Estimates, from a fitted model

compound | ML-estimated thermal conductivity [W/(cm K)]
PbTi0.78Hf0.22O3 (space group P4mm): 0.0176
Mg0.33Zn0.67Te: 0.0374
Ca0.82Sr0.18F2: 0.0432
Cu3NbS3.6Pt0.4: 0.0205
Sc0.91Yb0.09BO3 (space group R-3c): 0.142
Hg0.85Be0.15O: 0.0161
P2SO6 (space group C2/c): 0.0352
AgGa3Te5: 0.0142
MnB6Pb2O12: 0.0246
N4Ti3: 0.071
WCo2SeS3: 0.0369
BiCs: 0.0069
LiY0.86Lu0.14F4: 0.0471
TlK5O4: 0.0180
La2CTe: 0.0221
Ca4Cs6Ge2Te3S20: 0.0062
Sn2Zn8Sr3As10: 0.0123
Ca5PN5 (space group No. 8): 0.0373
CuInSCl2: 0.0126
Y0.99Nd0.01PO4 (space group No. 141): 0.099
Sn3GdCsS8: 0.0075
Eu3Yb4O9: 0.0360
BaSiSb2: 0.0249
Ho2Dy2Yb2Si6O21: 0.0395
LiY0.18Lu0.82F4: 0.0383
AlCs3S3: 0.0056
H4O6SeZn: 0.0133
ErSr4SiB3O12: 0.0173
In5Nd3O12: 0.058
Zn4SiSe6: 0.0206
chromium disulfide: 0.132
InHg3Se4 (space group No. 31): 0.0078